Approximate values: calculated results with some random noise added.

The approximate r²SCAN prediction for the free energy of grain boundary segregation of Ta in the Mo matrix (T = 650 K) is about -0.19 eV.
Based on approximate r²SCAN, the dopant–vacancy binding energy (positive for a bound pair) for Al migration by the vacancy mechanism in W (Im-3m, bcc, on W's site, paired with a vacancy of W) is estimated at about 0.27 eV.
The value we adopt for the approximate HSE06 3D migration energy barrier Em of C migration by the interstitial mechanism in ZnSe (F-43m, zinc-blende, charge +2) is about 0.90 eV.
System: CaFI on HfS2 (remark: this method failed a lab check: barrier for holes); functional: approximate r²SCAN+rVV10 with HSE06 band edges; Ev(HfS2) - Ev(CaFI): about 0.14 eV.
For Ni migration by the vacancy mechanism in Au (Fm-3m, fcc, on Au's site, paired with a vacancy of Au) (remark: 2 of the search's elastic bands or relaxations gave no result, which could hide a lower path), the Ea for diffusion expected from approximate r²SCAN is 1.81 eV.
Entry for the F–Zr complex (F_O–Zr_La) in hexagonal lanthanum oxide (remark: a level of Zr_La(0) may be missing): approximate HSE06 association energy (> 0 is attractive) for F_O^1+ + Zr_La^0 → (F_O-Zr_La)^1+ = about 0.4 eV.
Approximate HSE06 puts the E(0/1-) - E_VBM for the Sr–Y complex (Sr_Zr–Y_Zr) in monoclinic zirconia (remark: the host may rearrange around Sr_Zr–Y_Zr(0); the host may rearrange around Sr_Zr–Y_Zr(-1)) at 0.53 eV.
Turning to a ZnIn2Te4(100) (I-4)/BP(100) (F-43m) junction, the approximate r²SCAN+rVV10 with HSE06 band edges Ec(ZnIn2Te4) - Ec(BP) amounts to -0.14 eV.
At the approximate HSE06 level, the association energy (> 0 is attractive) for neutral pair from neutral constituents for the vacancy–vacancy complex (v_Ge–v_O) in rutile germanium dioxide (P42/mnm, no. 136) (remark: v_Ge–v_O can rearrange into a lower defect; v_Ge(0) can rearrange into a lower defect; the host may rearrange around v_Ge(0); v_Ge can rearrange into a lower defect) is about 5.66 eV.
Within approximate HSE06, the association energy (> 0 is attractive) for neutral pair from neutral constituents for the Sn–vacancy complex (Sn_Ga–v_Zn) in monoclinic IGZO (P2/m, no. 10, an ordered alloy) (remark: the host may rearrange around v_Zn(0)) comes to 2.2 eV.
The approximate HSE06 number for the metastable E(5+/4+) - E_VBM of C on O's site next to interstitial H in alpha-Al2O3 (R-3c) (remark: C_O–H_i(+5) may not be converged; the host may rearrange around C_O–H_i(+5)) is about 1.8 eV.
The Ev(WSi2N4) - Ev(MoS2) that approximate r²SCAN+rVV10 with HSE06 band edges assigns to 1L-MoS2/1L-WSi2N4 (remark: this method failed a lab check: barrier for holes) is about 0.4 eV.
The approximate HSE06 3D migration energy barrier Em for Co diffusing interstitially in diamond-cubic carbon (1+ charge state, unpaired electrons: 2) is 1.05 eV.
The metastable E_CBM - E(1+/0) obtained with approximate HSE06 for As on Si's site next to As on Si's site in α-quartz SiO2 (P3221) (remark: the host may rearrange around As_Si–As_Si(0)) is about 5.34 eV.
Property: association energy (> 0 is attractive) for As_Si^1+ + Mg_Si^1- → (As_Si-Mg_Si)^0; system: the As–Mg complex (As_Si–Mg_Si) in α-quartz silica (P3221, no. 154); approximate HSE06 value: 2.0 eV.
Based on approximate r²SCAN, the Ec(In0.5Al0.5As) - Ec(InP) for the junction between the In0.5Al0.5As layer and the underlying (001)-oriented InP is estimated at about 0.22 eV.
